Machine-learning estimates, not calculations

Formula	Functional	Remark	Work of separation [J/m²]
R-3m PdCoO2(01-15) on Fm-3m ScSe(100)	ML-r²SCAN+rVV10	-	2.87
HfS2(0001) (P-3m1) with a SrMg2As2(0001) (P-3m1) overlayer	ML-r²SCAN+rVV10	-	0.58
Ni2Si(001) (Pnma) with a Mo5Si3(100) (I4/mcm) overlayer	ML-r²SCAN+rVV10	-	4.09
GeO2(10-11) (P3121) with a BAs(110) (F-43m) overlayer	ML-r²SCAN+rVV10	-	1.45
K2Te(111) (Fm-3m) with a NiSi2(111) (Fm-3m) overlayer	ML-r²SCAN+rVV10	this method failed a lab check: work of separation	0.38
HgIn(11-20) (R-3m) with a Mo3Ga(110) (Pm-3n) overlayer	ML-r²SCAN+rVV10	-	2.94
V3S(110) (I-42m) with a NiAs(10-11) (P63/mmc) overlayer	ML-r²SCAN+rVV10	-	2.88
RbPrSe2(10-14) (R-3m) with an Y2C(0001) (R-3m) overlayer	ML-r²SCAN+rVV10	this method failed a lab check: work of separation	0.99
Pm-3m CoAl(111) on F-43m GaAs(111)B	ML-r²SCAN+rVV10	this method failed a lab check: work of separation	3.46
Fm-3m SrO(100) on I-4 ZnIn2Se4(001)	ML-r²SCAN+rVV10	-	0.78
YCu5(0001) (P6/mmm) with a ZrSiS(001) (P4/nmm) overlayer	ML-r²SCAN+rVV10	-	1.83
Pnma PtGe(011) on P4/mmm MnAl(001)	ML-r²SCAN+rVV10	-	2.81
BaPd(010) (Cmcm) with a WSi2(001) (I4/mmm) overlayer	ML-r²SCAN+rVV10	-	1.74
V(110) on top of YSi(111)	ML-r²SCAN+rVV10	this method has passed no lab check, and failed one on pairs that react	3.02
Ba2PbO4(001) (I4/mmm) with an AlP(100) (F-43m) overlayer	ML-r²SCAN+rVV10	-	1.3
P63/mcm Ti5Si3(10-10) on P63/mmc Pt2B(0001)	ML-r²SCAN+rVV10	-	4.76